Estimates, from a fitted model

Ag2.85PAu0.15 / ML-estimated band gap energy / 0.84 electron-volts
OK so HgGeO₃ has an ML-estimated energy gap of 3.0 eV.
The ML-estimated fundamental gap exhibited by Ba₅Sn₂P₆ is 0.68 eV.
Among its properties, Tl₄Cu₄Sn₂MoO₁₀ has an ML-estimated energy gap of 1.4 eV.
Product: ordered Hg₀.₂₅Cd₀.₇₅Te (space group Pmn2₁)
ML-estimated fundamental gap: 0.59 eV
Right, the ML-estimated bandgap of CsAlSe₂O₆ is 5.21 eV.
NaErN₄O₁₂ — ML-estimated band gap: 4.5 eV
Li₂CdSi₀.₀₅Sn₀.₉₅S₄ is associated with an ML-estimated energy gap of 2.47 eV.
Exercise 4. Use the fact that the ML-estimated energy gap of Dy3Yb2InS9 is 1.66 eV.
Cu₂GeTe₂Se is characterized by a room-temperature ML-estimated band-gap energy of 0.56 eV.
At room temperature, NbBi3O7 has an ML-estimated fundamental gap of 2.54 eV.
Exercise 4. Use the fact that the ML-estimated band gap of Cs0.2Rb0.8SnI3 is 1.9 eV.
The reference value for the ML-estimated band gap of K₃Eu₃Ta₄CrO₁₆ is 2.56 eV.
Hi all, just a reminder that the ML-estimated fundamental band gap of Al₀.₀₅Ga₀.₉₅AsO₄ is 5.51 eV.
Correction: the ML-estimated band gap of Y3S(BrO2)3 is 3.80 electron volts.
The ML-estimated band gap of LaPSe₄ is 2.14 eV.